Surrogate-model predictions

surrogate r2SCAN+rVV10 predicts that the hexagonal V$_2$AlC (0001)/cubic AgCl (110) interface (remark: this method failed a lab check: work of separation) has a work of separation per unit area of 2.54 J m⁻². surrogate r2SCAN+rVV10 predicts that the CrB-type TaB (010)/cubic RbI (110) interface (remark: this method failed a lab check: work of separation) has a work of separation per unit area of 0.58 J m⁻².